These calculated values have been blurred a little, so none is exact

crystal; symmetry; case; theory; remark; result
cuprite Cu2O; -; vacancy left by a missing O atom next to the O monovacancy; approximate HSE06; -; 0/-1 level relative to the VBM 1.96 eV
polar orthorhombic HfO2; -; F_O substitutional defect directly beside Si at a site normally held by Hf; approximate HSE06; -; +1/-1 ionization level above the VBM 5 eV
wurtzite GaN; -; Al replacing a Ga atom next to Ge replacing a Ga atom; approximate HSE06; -; E_B (neutral) -0.29 eV
zinc-blende GaAs; -; Be_Ga-Cu_Ga pair; approximate HSE06; -; binding energy for Be_Ga(-1) + Cu_Ga(-2) → Be_Ga–Cu_Ga(-3) -0.37 eV
monoclinic Ga2O3; -; complex of N at a site normally held by O and N occupying one O site at nearest-neighbour separation; approximate HSE06; -; ε(+3/+2) measured down from the conduction band edge 3.04 eV
4H-silicon carbide; -; vanadium-for-Si substitution next to the F interstitial; approximate HSE06; -; complex binding energy for p-type limit, EF = Ev (energy cost of separating the pair) 0.39 eV
beta-Si3N4; P63/m; complex of an Al_Si substitution and a B_Si substitution; approximate HSE06; the host may rearrange around Al_Si–B_Si(+1); binding energy of the +1 complex 1.1 eV
WS2; P63/mmc; +1 state of the Au interstitial, bulk 2H; approximate HSE06; r2SCAN's barrier changed by -0.10 eV from the smaller supercell to the larger, so it may not be converged in the cell's size; hopping barrier for long-range diffusion (within the (0 0 1) plane) 0.22 eV
α-quartz SiO2; -; nearest-neighbor pair of a V_Si vacancy and P at a Si site; approximate HSE06; "P_Si–v_Si(-1) has rearranged away from the named sites; the host may rearrange around P_Si–v_Si(-1); P_Si–v_Si(-3) may not be converged"; -1/-3 ionization level above the VBM 4.89 eV
bixbyite In2O3; -; N substituting for O immediately neighbouring substitutional Al on the In site; approximate HSE06; -; +2/+1 charge-state transition energy above the VBM 2.29 eV
wurtzite AlN; P63mc; nearest-neighbour pair of a single Be atom replacing Al and one Li atom in place of a host Al atom; approximate HSE06; -; fixed-charge binding energy (q = -2) -0.15 eV
HfZrO4; Pc; nearest-neighbor pair of substitutional N on the O sublattice and a N_O substitution, an ordered alloy; approximate HSE06; -; binding energy associated with N_O(-1) + N_O(-1) → N_O–N_O(-2) -0.37 eV
cubic Sc2O3; Ia-3; nearest-neighbour pair of substitutional Al on the Sc site and the Sc monovacancy; approximate HSE06; "the host may rearrange around Al_Sc–v_Sc(+2); the host may rearrange around v_Sc(+2); a lower state of v_Sc(+2) may be missing"; binding energy (positive if they attract) (Al_Sc(0) + v_Sc(+2) → Al_Sc–v_Sc(+2)) 0.5 eV
CdTe; F-43m; In migration by the interstitial mechanism, zinc-blende, charge +1; approximate r2SCAN; -; hopping barrier for long-range diffusion (in all three dimensions) 0.6 eV
rhombohedral LaAlO3; -; Mo interstitial [+2], unpaired electrons: 4; approximate r2SCAN; "If the spin changes on the way, to 2 unpaired electrons, the barrier in r2SCAN could be as low as 0.89 eV; If the spin changes on the way, to 2 unpaired electrons, the barrier in HSE06 could be as low as 0.89 eV; If the spin changes on the way, to 0 unpaired electrons, the barrier in r2SCAN in the smaller cell could be as low as 1.03 eV; In r2SCAN, in the smaller cell, this record's own spin lies at only 1.24 eV at the highest saddle of the path with 0 unpaired electrons"; migration barrier (in all three dimensions) 1.84 eV
Ni; Fm-3m; substitutional Mg on the Ni sublattice diffusing with a Ni vacancy, fcc; approximate r2SCAN; -; migration barrier (in all three dimensions) 1.16 eV
InGaZnO4; P2/m; antimony migration by the interstitial mechanism, ordered crystalline, charge +5; approximate r2SCAN; "In r2SCAN a form with the displaced host atom further from the guest, or the host further rearranged, lies up to 0.8 eV below the lowest compact form; The lowest form's or the saddle's largest moves, in the smaller cell and then in HSE06, add up to over 0.8 Å, so HSE06's value is less sure"; migration enthalpy (along [0 1 0]) 2.25 eV
ZnS; -; mobile interstitial Ni in charge state 0, zinc-blende; approximate r2SCAN; -; migration barrier (in all three dimensions) 0.42 eV
alpha-Al2O3; -; Zn_Al substitution beside a Ca atom occupying an Al site; approximate HSE06; the host may rearrange around Ca_Al–Zn_Al(+2); binding energy of the +2 complex 1.38 eV
ZnTe; -; O interstitial in the -2 charge state, zinc-blende; approximate r2SCAN; -; kinetic barrier to long-range diffusion (in all three dimensions) 1.74 eV
silicon; -; Sn_Si-Zn_Si pair; approximate HSE06; -; transition level for -1/-2 relative to the VBM 0.57 eV
AlAs; F-43m; N migration by the vacancy mechanism, zinc-blende, on As's site, paired with a vacancy of As, charge -1; approximate HSE06; -; kinetic barrier to long-range diffusion (in all three dimensions) 2.75 eV
zinc-blende GaP; -; nearest-neighbour pair of substitutional Zn on the Ga site and an extra H atom between lattice sites; approximate HSE06; -; transition level below conduction band (0/-2) 0 eV
C; -; H interstitial, q = +1, diamond-cubic; approximate r2SCAN; -; energy barrier for diffusion (excluding formation) (in all three dimensions) 0.49 eV
cubic BN; -; La(B) diffusing via V(B) in charge state -3; approximate r2SCAN; -; migration barrier (in all three dimensions) 4.87 eV
monoclinic ZrO2; P21/c; one Mg atom in place of a host Zr atom adjacent to one Al atom in place of a host Zr atom; approximate HSE06; "the host may rearrange around Al_Zr–Mg_Zr(+2); the host may rearrange around Al_Zr–Mg_Zr(+1)"; E_C − ε(+2/+1) 5.02 eV
sinoite (Si2N2O); -; F_O-H_i complex; approximate HSE06; the host may rearrange around F_O–H_i(0); E(+2/0) − E_VBM 2.04 eV
BAs; F-43m; interstitial Au diffusion, zinc-blende, charge -1; approximate r2SCAN; -; migration barrier (within the (1 1 -1) plane) 1.85 eV
La2O3; P-3m1; interstitially diffusing S in charge state -2, hexagonal; approximate r2SCAN; "In r2SCAN a form with the displaced host atom further from the guest, or the host further rearranged, lies up to 1.2 eV below the lowest compact form; The lowest form's or the saddle's largest moves, in the smaller cell and then in HSE06, add up to over 0.8 Å, so HSE06's value is less sure"; long-range migration barrier (within the (0 0 1) plane) 0.79 eV
fluorite CaF2; -; vacancy on the F sublattice in the first coordination shell of a vacancy on the F sublattice; approximate HSE06; -; +1/0 charge-state transition energy above the VBM 6.9 eV
quartz-type GeO2; -; nearest-neighbor pair of a H atom at an interstitial site and a H interstitial; approximate HSE06; -; ε(+2/0) referenced to the valence band edge 3.31 eV
MgO; Fm-3m; Ga replacing a Mg atom; approximate HSE06; -; transition level below conduction band (+1/-1) 0.99 eV